Surrogate-model predictions

surrogate r2SCAN+rVV10 predicts that cubic AcH2(111) on hexagonal Zr5Al3C(0001) has a work per unit area to separate the interface into two free surfaces of 1.81 J/m^2.
surrogate r2SCAN+rVV10 gives P6/mmm ScB2(0001) on R-3m Ge4As2Te7(0001) (remark: this method failed a lab check: work of separation) a work per unit area to separate the interface into two free surfaces of 2.04 J/m^2.
surrogate r2SCAN+rVV10 predicts that I4/mcm Mo2B(001) on P63/mmc MoS2(0001) (remark: this method failed a lab check: work of separation) has a work per unit area to separate the interface into two free surfaces of 1.88 J/m^2.
surrogate r2SCAN+rVV10 predicts that monoclinic Nb2Se3(10-1) on orthorhombic NaAlF4(010) (remark: this method failed a lab check: work of separation) has a work per unit area to separate the interface into two free surfaces of 0.26 J/m^2.
surrogate r2SCAN+rVV10 gives Y2Si2O7(111) covered by Pt(001) (remark: this method failed a lab check: a work of adhesion's change between two substrates) a reversible work per unit area to separate the interface into two free surfaces of 1.04 J/m^2.
surrogate r2SCAN+rVV10 gives orthorhombic Ti3B4(001) on orthorhombic PtO2(100) (remark: this method failed a lab check: work of separation) a work per unit area to separate the interface into two free surfaces of 5.66 J/m^2.
surrogate r2SCAN+rVV10 gives rhombohedral Pt2Te3(0001) on fcc Cu(110) a work per unit area to separate the interface into two free surfaces of 1.4 J/m^2.
surrogate r2SCAN+rVV10 gives Fd-3m NdMg2(111) on P4/mbm RbAlF4(100) (remark: this method failed a lab check: work of separation) a work per unit area to separate the interface into two free surfaces of 0.93 J/m^2.
surrogate r2SCAN+rVV10 predicts that scheelite-type SrZnF4(101) on trigonal Li2ZrF6(10-10) has a work per unit area to separate the interface into two free surfaces of 0.84 J/m^2.
surrogate r2SCAN+rVV10 predicts that P63/mmc Mg(10-11) on P41212 SiO2(001) (remark: this method failed a lab check: work of separation) has a work per unit area to separate the interface into two free surfaces of 2.06 J/m^2.
surrogate r2SCAN+rVV10 predicts that P42/mnm IrO2(101) on Pnma BaCO3(100) (remark: this method failed a lab check: work of separation) has a work per unit area to separate the interface into two free surfaces of 1.23 J/m^2.
surrogate r2SCAN+rVV10 gives hexagonal Mg(0001) on rock-salt NdTe(100) a work per unit area to separate the interface into two free surfaces of 0.82 J/m^2.
surrogate r2SCAN+rVV10 gives palmierite-type Ba3V2O8(0001) on rhombohedral Ba3As2O8(0001) a work per unit area to separate the interface into two free surfaces of 1.37 J/m^2.
surrogate r2SCAN+rVV10 gives cubic Mo3Ge(100) on ε-ZnO2H2(001) (remark: this method failed a lab check: work of separation) a work per unit area to separate the interface into two free surfaces of 1.82 J/m^2.
surrogate r2SCAN+rVV10 gives cubic RuAl(100) on cubic TiW(110) [bcc (110)] a work per unit area to separate the interface into two free surfaces of 6.07 J/m^2.
surrogate r2SCAN+rVV10 gives hexagonal YB2(10-10) on orthorhombic PdSi(101) a work per unit area to separate the interface into two free surfaces of 3.23 J/m^2.
surrogate r2SCAN+rVV10 gives rhombohedral NiS(11-20) on rock-salt TbAs(100) a work per unit area to separate the interface into two free surfaces of 1.29 J/m^2.
surrogate r2SCAN+rVV10 predicts that cubic Fe(110) on rutile RuO2(110) has a work per unit area to separate the interface into two free surfaces of 3.36 J/m^2.
surrogate r2SCAN+rVV10 predicts that P42/n Nb3Si(100) on Cmcm NbB(010) has a work per unit area to separate the interface into two free surfaces of 4.42 J/m^2.
surrogate r2SCAN+rVV10 predicts that rhombohedral BaTiO3(11-20) on tetragonal AgInS2(110) has a work per unit area to separate the interface into two free surfaces of 1.09 J/m^2.
surrogate r2SCAN+rVV10 gives orthorhombic Ti6Ge5(010) on orthorhombic Pd3Te2(010) a work per unit area to separate the interface into two free surfaces of 2.65 J/m^2.
surrogate r2SCAN+rVV10 gives L10 MnPt(101) on cubic YMg(111) a work per unit area to separate the interface into two free surfaces of 2.84 J/m^2.
surrogate r2SCAN+rVV10 gives orthorhombic ZrSi(001) on pyrochlore Bi2Ru2O7(110) a work per unit area to separate the interface into two free surfaces of 3.84 J/m^2.
surrogate r2SCAN+rVV10 predicts that TiSi2(021) [Cmcm] on tetragonal HfO2(100) (remark: this method failed a lab check: work of separation) has a work per unit area to separate the interface into two free surfaces of 0.98 J/m^2.
surrogate r2SCAN+rVV10 predicts that orthorhombic CaTiO3(100) on cubic SrTiO3(110) has a work per unit area to separate the interface into two free surfaces of 2.76 J/m^2.
surrogate r2SCAN+rVV10 gives D0a TaNi3(001) on CsCl-type NdCd(110) a work per unit area to separate the interface into two free surfaces of 3.2 J/m^2.
surrogate r2SCAN+rVV10 predicts that P63/mmc Ta2GaC(0001) on R-3m Ba2NF(01-12) (remark: this method failed a lab check: work of separation) has a work per unit area to separate the interface into two free surfaces of 0.88 J/m^2.
surrogate r2SCAN+rVV10 predicts that rhombohedral KPrS2(10-14) on rhombohedral KSmS2(10-14) has a work per unit area to separate the interface into two free surfaces of 1.01 J/m^2.
surrogate r2SCAN+rVV10 gives hcp Os(10-11) on fergusonite GdNbO4(010) (remark: this method failed a lab check: work of separation) a work per unit area to separate the interface into two free surfaces of 1.48 J/m^2.
surrogate r2SCAN+rVV10 predicts that half-Heusler ThNiSn(100) on tetragonal FeF2(110) has a work per unit area to separate the interface into two free surfaces of 1.48 J/m^2.
surrogate r2SCAN+rVV10 gives rhombohedral Ba3Nb2O8(0001) on hexagonal K3Sb(0001) a work per unit area to separate the interface into two free surfaces of 0.92 J/m^2.
surrogate r2SCAN+rVV10 predicts that 4H-type SiC(11−20) covered by Ce(111) (remark: this method failed its lab check) has a reversible work per unit area to separate the interface into two free surfaces of 3.17 J/m^2.